Estimated by a model fitted to DFT

ML-HSE06 predicts that the Ga_Se substitutional defect with the Mn-on-Zn substitution as its nearest neighbour in sphalerite ZnSe (remark: shallow levels aren't counted) has an energy of the +3/+2 transition above the valence band top of 0.09 eV.

ML-predicted HSE06 predicts that substitutional Fe on the Hf sublattice next to Se replacing an O atom in monoclinic HfO2 (remark: shallow levels aren't counted) has a transition level above valence band (+2/+1) of 1.54 eV.

estimated HSE06 predicts that As on Si's site next to Y on Zr's site in zircon-type ZrSiO4 (remark: shallow levels aren't counted) has a transition level above valence band (+1/0) of 0.01 eV.

surrogate HSE06 predicts that a single Ge atom replacing Ga immediately neighbouring Ag at a site normally held by Ga in wurtzite GaN in P63mc has a binding energy (positive if they attract) (between neutral defects) of 2.91 eV.

estimated r2SCAN predicts that the +4 state of Ru atom at an interstitial site in ZnO in P63mc (wurtzite) has a migration energy of 1.53 eV.

ML-HSE06 gives Y occupying one Ge site paired with a single Sc atom replacing Ge at nearest-neighbour distance in quartz-type GeO2 a complex binding energy for total charge -2 of -0.74 eV.

surrogate HSE06 predicts that Si replacing a Zr atom paired with interstitial H in monoclinic ZrO2 in P21/c (remark: shallow levels aren't counted) has a transition level below conduction band (+1/-1) of 1.6 eV.

ML-estimated HSE06 predicts that the interstitial W atom, q = 0 in GaSb in F-43m (zinc-blende) has a migration barrier of 1.04 eV.